melt-quenched amorphous silver-antimony-phosphorus (3 at.% Ag, 22 at.% Sb and 75 at.% P) was studied in ML-r2SCAN+rVV10 (remark: a learned potential made the glass), where its E_form equals 0.14 eV/atom.
melt-quenched amorphous Zn₃₅.₇Zr₉.₅O₅₄.₈ was studied in ML-r2SCAN+rVV10 (remark: a learned potential made the glass), where its E_form equals -2.12 eV/atom.
melt-quenched amorphous arsenic-antimony-selenium (29 at.% As, 11 at.% Sb and 60 at.% Se) was studied in ML-r2SCAN+rVV10 (remark: a learned potential made the glass), where its E_form equals -0.07 eV/atom.
Within ML-r2SCAN+rVV10, amorphous B47Al30Si23 oxynitride with 14% N (remark: a learned potential made the glass) is found to have an E_form of -2.53 eV/atom.